Sr2CuCrO3S (No. 129) | ML-HSEsol | ρ_calc: 5.4 g/cm³
C11H18N2O2 (No. 2) | ML-r2SCAN+rVV10 | ρ_calc: 1.3 g/cm³
Pd3Ga2 (No. 194) | ML-r²SCAN | ρ_calc: 10 g/cm³
Ba2MgAu3Ge4 (P-4m2) | ML-r²SCAN | ρ_calc: 8.6 g/cm³
BeMg3SiH4 (No. 88) | ML-r2SCANh | ρ_calc: 1.7 g/cm³
Eu15ZnO16 (No. 8) | ML-HSE06+D3 | ρ_calc: 9.0 g/cm³
Y2RuFe3Ga4 (No. 115) | ML-r²SCAN | ρ_calc: 7.0 g/cm³
In2FeCo3AgAu2 (No. 160) | ML-r²SCAN | ρ_calc: 11 g/cm³
Gd4Y6Al15V3Pt2 (No. 204) | ML-r²SCAN | ρ_calc: 5.6 g/cm³
Ca4Co2AgAu (No. 166) | ML-r²SCAN | ρ_calc: 5.3 g/cm³
CaLa3Al4Ga4Au8 (R3m) | ML-r²SCAN | ρ_calc: 10 g/cm³
CaAg2In (No. 194) | ML-r²SCAN | ρ_calc: 6.8 g/cm³